# Machine-learning estimates for possibly hypothetical materials

amorphous SiO2/HfO2 with an oxide layer of 75% Po and 25% Dy; ML-r²SCAN (remark: a learned potential made the glass; this method failed a lab check; the HfO2 is largely crystalline); change in threshold voltage: -0.79 V
a-SiO2/a-HfO2 heterostructure with a ternary oxide interlayer of 50 cation% Ba and 50 cation% Sc at a cation sheet density of 3.6×10¹⁴ cm⁻²; ML-r²SCAN (remark: a learned potential made the glass; this method failed a lab check; the HfO2 is largely crystalline); change in threshold voltage: -0.87 V
amorphous SiO2/HfO2 with an oxide layer of 75% Gd and 25% Nb; ML-r²SCAN (remark: a learned potential made the glass; this method failed a lab check; the HfO2 is largely crystalline); change in threshold voltage: -0.30 V
a-SiO2/a-HfO2 (oxide layer: 75% Dy + 25% Tl); ML-r²SCAN (remark: a learned potential made the glass; this method failed a lab check; the HfO2 is largely crystalline); change in threshold voltage: -0.59 V
a-SiO2/a-HfO2 (oxide layer: 50% Mg + 50% Zr); ML-r²SCAN (remark: a learned potential made the glass; this method failed a lab check; the HfO2 is largely crystalline); change in threshold voltage: -0.19 V
amorphous SiO2/HfO2 with an oxide layer of 75% Li and 25% Po; ML-r²SCAN (remark: a learned potential made the glass; this method failed a lab check; the HfO2 is largely crystalline); change in threshold voltage: -1.08 V
a-SiO2/a-HfO2 (oxide layer: 50% Bi + 50% Rb); ML-r²SCAN (remark: a learned potential made the glass; this method failed a lab check; the HfO2 is largely crystalline); change in threshold voltage: -1.47 V
amorphous SiO2/HfO2 with an oxide layer of 50% Gd and 50% Pa; ML-r²SCAN (remark: a learned potential made the glass; this method failed a lab check; the HfO2 is largely crystalline); change in threshold voltage: -0.22 V
a-SiO2/a-HfO2 (oxide layer: 75% Y + 25% Zr); ML-r²SCAN (remark: a learned potential made the glass; this method failed a lab check; the HfO2 is largely crystalline); change in threshold voltage: -0.31 V
a-SiO2/a-HfO2 (oxide layer: 75% Nb + 25% Ta); ML-r²SCAN (remark: a learned potential made the glass; this method failed a lab check; the HfO2 is largely crystalline); change in threshold voltage: -0.23 V
amorphous SiO2/HfO2 with an oxide layer of 75% Tb and 25% Po; ML-r²SCAN (remark: a learned potential made the glass; this method failed a lab check; the HfO2 is largely crystalline); change in threshold voltage: -0.70 V
a-SiO2/a-HfO2 (oxide layer: 50% P + 50% U); ML-r²SCAN (remark: a learned potential made the glass; this method failed a lab check; the HfO2 is largely crystalline); change in threshold voltage: -0.45 V